A fitted model's guesses

When glassy Hf–Al–Zr–O (22.8 at.% Hf, 7.6 at.% Al, 4.2 at.% Zr and 65.4 at.% O) is calculated with ML-r2SCAN (remark: a learned potential made the glass), the static relative permittivity is 17.7. We ran ML-r²SCAN+rVV10 on ScIn₃P₄ in P6₃mc, no. 186 (at 300 K) and found that its phonon thermal conductivity of the isotopically pure crystal is 17.1 W/m-K. When IrO₂/BeTe (110) is calculated with ML-r2SCAN, the energy per unit interface area is -3.73 J/m2. When Au₅Al₂Bi in Immm, no. 71 is calculated with ML-r2SCAN, the predicted bandgap energy is 0.00 eV. We ran ML-r2SCAN on Fr₂PdF₅ in P4/mmm, no. 123 and found that its ε∞ is 3.37. We ran ML-r²SCAN+rVV10 on Ba₆Sb₂PN in P2₁/c, no. 14 and found that its rigidity modulus is 14.5 GPa. When PbMg₂Br₆ in P3̄1m, no. 162 is calculated with ML-r2SCAN (remark: without LO-TO splitting), the highest-frequency Γ mode without LO–TO splitting is 267 1/cm. When Co2Ni2Cu in I4/mmm is calculated with ML-r2SCAN, the formation energy is 0.03 eV/atom. When non-crystalline Se-Ge-In (26 at.% Ge and 16 at.% In, balance Se) is calculated with ML-r²SCAN+rVV10 (remark: a learned potential made the glass), the formation energy per atom (E_form) is -0.33 eV/atom. When the YbAl₃ (101̄1) surface in R3̄m, no. 166 is calculated with ML-r2SCAN, the vacuum work function is 3.50 eV. When BiScTiGeSe₆ in P2₁/c, no. 14 is calculated with ML-r²SCAN+D4, the predicted bandgap energy is 0.56 eV. When Sr₅In₂Ga₈AgAu₉ in F4̄3m, no. 216 is calculated with ML-r2SCAN, the plasma frequency is 4.14 eV. We ran ML-r²SCAN+U and HSE06 on Mg2CoSbO6 in P21/c and found that its static dielectric constant is 15.8. When K₂LiGaF₆ in Fm3̄m, no. 225 is calculated with ML-r2SCAN, the ion-clamped dielectric constant (r²SCAN) is 2.08. We ran ML-r²SCAN+rVV10 on the Ni₃Zn₂Ga (111) surface in Pmmm, no. 47 and found that its surface energy γ is 1.93 J/m2. When the MnCoC₂ (102) surface in Pmc2₁, no. 26 is calculated with an ML model of the study of adsorption in HSE06 (starting from r²SCAN's structures), the adsorption energy E_ads of NH₃ calculated with the HSE06 hybrid functional is -1.04 eV.